Estimates from a network trained on simulations (not calculations).

Calculations on CaYPt (space group P3m1) with ML-r²SCAN+rVV10 yield a cohesion energy calculated with SO coupling of 4.8 eV per atom.
Calculations on WPt$_{6}$Cu (space group P4/mmm) with ML-r²SCAN yield a cohesion energy calculated with SO coupling of 5.5 eV per atom.